Surrogate-model predictions

{"compound": "F-43m GaP(110) on I4/mmm Ba4Sb2O(001)", "method": "surrogate r²SCAN+rVV10", "work per unit area to separate the interface into two free surfaces [J m-2]": 0.58}
{"compound": "cubic TiRu(111) on top of hexagonal TiB₂(0001)", "method": "surrogate r²SCAN+rVV10", "work per unit area to separate the interface into two free surfaces [J m-2]": 5.23}
{"compound": "cubic NiAl(111) on top of tetragonal AgInS₂(101)", "method": "surrogate r²SCAN+rVV10", "remark": "this method failed a lab check: work of separation", "work per unit area to separate the interface into two free surfaces [J m-2]": 1.68}
{"compound": "tetragonal SrGa₄(103) on top of cubic Ir(110)", "method": "surrogate r²SCAN+rVV10", "work per unit area to separate the interface into two free surfaces [J m-2]": 3.65}
{"compound": "hcp Er(0001) on top of kagome CoSn(101̄0)", "method": "surrogate r²SCAN+rVV10", "work per unit area to separate the interface into two free surfaces [J m-2]": 3.32}
{"compound": "cubic KMnF₃(100) on top of monoclinic NdS₂(010)", "method": "surrogate r²SCAN+rVV10", "work per unit area to separate the interface into two free surfaces [J m-2]": 0.97}
{"compound": "F-43m CdSe(110) on I-42m Cu2CdSiTe4(110)", "method": "surrogate r²SCAN+rVV10", "work per unit area to separate the interface into two free surfaces [J m-2]": 0.64}
{"compound": "cubic ScB₁₂(110) on top of CsCl-type TlCl(110)", "method": "surrogate r²SCAN+rVV10", "remark": "this method failed a lab check: work of separation", "work per unit area to separate the interface into two free surfaces [J m-2]": 1.19}
{"compound": "rock-salt CdO(100) on top of tetragonal FeF₂(110)", "method": "surrogate r²SCAN+rVV10", "work per unit area to separate the interface into two free surfaces [J m-2]": 1.01}
{"compound": "CrB-type NiB(010) on top of tetragonal AuI(001)", "method": "surrogate r²SCAN+rVV10", "remark": "this method failed a lab check: work of separation", "work per unit area to separate the interface into two free surfaces [J m-2]": 0.6}
{"compound": "hexagonal Cd(0001) on top of tetragonal CuGaS₂(101)", "method": "surrogate r²SCAN+rVV10", "remark": "this method failed a lab check: work of separation", "work per unit area to separate the interface into two free surfaces [J m-2]": 0.65}
{"compound": "orthorhombic NiGe(001) on top of tetragonal MnO₂(101)", "method": "surrogate r²SCAN+rVV10", "remark": "this method failed a lab check: work of separation", "work per unit area to separate the interface into two free surfaces [J m-2]": 1.84}
{"compound": "monoclinic NbSb₂(101̄) on top of fcc Cu(110)", "method": "surrogate r²SCAN+rVV10", "work per unit area to separate the interface into two free surfaces [J m-2]": 1.95}
{"compound": "tetragonal Zr₂Si(101) on top of monoclinic CuAl(112̄)", "method": "surrogate r²SCAN+rVV10", "work per unit area to separate the interface into two free surfaces [J m-2]": 3.52}
{"compound": "tetragonal Ni₃P(110) on top of hexagonal VP(101̄0)", "method": "surrogate r²SCAN+rVV10", "work per unit area to separate the interface into two free surfaces [J m-2]": 2.51}
{"compound": "fcc Ag(111) on top of B2 PrMg(111)", "method": "surrogate r²SCAN+rVV10", "work per unit area to separate the interface into two free surfaces [J m-2]": 1.99}